Learned estimates of DFT results for materials that may not exist:

ML-HSE06 gives substitutional magnesium on the sodium site (Mg_Na) in monoclinic NaPbB5O9 (P21/c) (remark: further charges may be stable) an ε(0/-) − Ev of 5.21 eV.

an ML model of a dielectric-dependent hybrid+SOC predicts that the AgTaO3/K0.5Ag0.5NbO3 interface, strained to BaTiO3 (001) (remark: this method failed a lab check) has a ΔEv (AgTaO3 relative to K0.5Ag0.5NbO3) of 0.13 eV.

ML-r2SCAN+rVV10 predicts that two-layer AgSe2I (remark: this method failed a lab check) has a reversible work of separation per unit interface area of 0.280 J m-2.

ML-HSE06 gives monoclinic Li2CdPuCl8 (P2/m) an estimated Eg of 2.24 eV.

ML-r2SCAN predicts that the NiAs/InAlP2(110) interface has a γ_int of 0.83 J m-2.

ML-r2SCAN gives a CdNi/a-Al2O3 stack, with 4.5 interfacial O atoms per nm² (remark: a learned potential made the glass) a work of separation with slabs frozen at the interface geometry of 2.27 J m-2.

ML-r2SCAN with HSE06 band edges predicts that substitutional nitrogen on the oxygen site (N_O) in monoclinic ordered PbHf0.5Ti0.5O3 (P21/c) (remark: further charges may be stable) has an ε(0/-) − Ev of 0.73 eV.

ML-r2SCAN with hybrid band edges gives the InGaAs2–a-Mg0.8Zr0.2O0.87N0.22 interface (remark: a learned potential made the glass; this method failed a lab check) a conduction-band offset ΔEc (barrier for electrons) of 2.15 eV.

ML-r2SCAN+rVV10 gives Sr3SiO5(110)/RuAl(110) (remark: this method failed a lab check) a work of separation (WoS) of 1.37 J m-2.

ML-r2SCAN+U predicts that monoclinic KHoNiWO6 (P21) has an electron band mass of 10.9 m0.

ML-r2SCAN gives orthorhombic LaB3Te6 (Pnnm) a heat of formation of -0.29 eV atom⁻¹.

ML-r2SCAN with HSE06 band edges gives LaPd3 on ZnO(10-10) (remark: this method failed a lab check) an electron barrier height of -0.31 eV.

an ML model of the study of a defect (r2SCAN, against HSE06's band edges) gives substitutional iodine on the oxygen site (I_O) in triclinic Li3NbO4 (P-1) (remark: further charges may be stable) a ΔHf of the defect at EF = E_VBM + Eg/2 in its most favorable growth limit of 1.91 eV.

ML-HSE06+SOC predicts that the AlSb/AlAsSb (Sb content 50%) interface, strained to InAs (001) (remark: this method failed a lab check) has a ΔEc (AlAs0.5Sb0.5 relative to AlSb) of -0.31 eV.

ML-r2SCAN predicts that monoclinic Ba2GeSb2 (C2/m) has a bulk modulus K of 31.8 GPa.

ML-r2SCAN+rVV10 predicts that hexagonal OsV2F6H6 (P63/mcm) has a shear modulus of elasticity of 27.3 GPa.

ML-r2SCAN predicts that the Ag–Y exchange defect in monoclinic Y2Ag2O5 (C2/m) (charge: 0) has a ΔE for site exchange of a nearby atom pair of 0.93 eV.

ML-r2SCAN predicts that Zr5AgSb3 (P63/mcm) has an estimated Eg of 0.00 eV.

ML-r2SCAN gives orthorhombic TmCoIn2 (Cmcm) a plasma frequency ωp of 2.95 eV.

ML-r2SCAN gives rhombohedral Sc4NiPt2 (R-3m) a plasma frequency ωp of 3.61 eV.

ML-r2SCAN gives the RhPb/InAs(100) interface a γ_int of 0.46 J m-2.

ML-HSE06 predicts that Rb4BaSrI4Cl4 (Cmm2) has an estimated Eg of 5.15 eV.

ML-r2SCAN gives Ti10Ni17Ge8BiN2 (P-6m2) a plasma frequency ωp of 1.77 eV.

ML-r2SCAN with HSE06 band edges gives Te on As's site in BeAlAsTe (R3m) (remark: further charges may be stable) an ε(+/0) − Ev of 2.22 eV.